Machine-learning estimates, not calculations

## AlAs, Zr on the Al site paired with a Al vacancy carrying total charge -2, zinc-blende
estimated r2SCAN results
migration barrier: 1.95 eV

## MgO, +2 state of Cr interstitial, rock-salt
ML-r2SCAN results
migration enthalpy: 0.68 eV

## Sc2O3, 0 state of Pd interstitial, bixbyite
surrogate HSE06 results
rate-limiting migration barrier: 0.86 eV

## cubic BN, Se interstitial in charge state +1
ML-predicted r2SCAN results
diffusion barrier: 2.42 eV

## TiO2, +2 state of interstitial Zr atoms, rutile
surrogate r2SCAN results
migration barrier: 1.68 eV

## SiC, Lu on Si moving with a neighbouring V_Si with charge 0, 4H
ML-r2SCAN results
migration barrier: 5.07 eV

## Ga2O3, As on interstitial sites in charge state +1, β-phase
estimated r2SCAN results
kinetic barrier to long-range diffusion: 0.48 eV

## NiSi2 (space group Fm-3m), N substituting Ni and migrating via a Ni vacancy, fluorite-type
estimated r2SCAN results
diffusion barrier: 2.97 eV

## ZrO2 (space group P42/nmc), S_int [+2], tetragonal
surrogate r2SCAN results
migration barrier: 1.36 eV

## GaP, +2 state of Sn_int, zinc-blende
ML-r2SCAN results
activation energy for migration: 1.34 eV

## zinc-blende ZnS, Mo on Zn moving with a neighbouring V_Zn, q = +2
ML-predicted HSE06 results
activation energy for migration: 2 eV

## Si (space group Fd-3m), vacancy-mediated Pt diffusion, diamond-cubic, on Si's site, paired with a vacancy of Si, charge 0
ML-r2SCAN results
rate-limiting migration barrier: 1.35 eV

## GeO2 (space group P42/mnm), interstitial Fe [+1], rutile
estimated r2SCAN results
diffusion barrier: 0.4 eV

## C (space group Fd-3m), Be hopping via vacancies, diamond-cubic, on C's site, paired with a vacancy of C, charge -1
estimated r2SCAN results
long-range migration barrier: 4.75 eV

## Al2O3, interstitial Br [+3], corundum
ML-predicted HSE06 results
migration barrier: 2.84 eV

## AlN (space group P63mc), Ba_Al–V_Al pair, q = -4, wurtzite
ML-estimated r2SCAN results
activation energy for migration: 3.06 eV